## LiLuF4 [Pnma]
ML-r2SCAN results
Pugh's ductility index (B/G): 2.10

## YAl$_4$Se$_4$ [C2/m]
ML-r2SCAN results
Pugh's ductility index (B/G): 1.85

## Y$_2$Mg$_4$RuZn [Amm2]
ML-r2SCAN results
Pugh's ductility index (B/G): 2.31

## CrNi8PtRh3 [P63/mmc]
ML-r2SCAN results
Pugh's ductility index (B/G): 2.19

## Np$_3$As$_2$P$_4$Rh$_3$ [I$\bar{4}$m2]
ML-r2SCAN results
Pugh's ductility index (B/G): 2.08

## KBiGeS$_4$ [P2$_1$/c]
ML-r2SCAN+rVV10 results
Pugh's ductility index (B/G): 1.72

## Ir$_4$FeGe$_3$ [C2/c]
ML-r2SCAN results
Pugh's ductility index (B/G): 3.00

## Mn$_5$Ge$_3$Si [P6$_3$/mcm]
ML-r2SCAN results
Pugh's ductility index (B/G): 1.63

## BAsS$_4$ [I222]
ML-r2SCAN+rVV10 results
Pugh's ductility index (B/G): 2.03

## CrGa$_2$Pt$_2$ [Ibam]
ML-r2SCAN results
Pugh's ductility index (B/G): 2.98

## C14H10Cl2CuAl4 [P21/c]
ML-r2SCAN+rVV10 results
Pugh's ductility index (B/G): 1.77

## NiNb$_4$S$_8$ [P6$_3$/mmc]
ML-r2SCAN results
Pugh's ductility index (B/G): 1.41

## Mg2Cu3Ga [P63/mmc]
ML-r2SCAN results
Pugh's ductility index (B/G): 1.67

## Sc$_2$Zn$_3$InGa$_4$ [P$\bar{4}$m2]
ML-r2SCAN results
Pugh's ductility index (B/G): 2.02

## FeMnSn [P4/nmm]
ML-r2SCAN results
Pugh's ductility index (B/G): 2.29

## CsSrTaO$_4$ [F$\bar{4}$3m]
ML-r2SCAN results
Pugh's ductility index (B/G): 4.11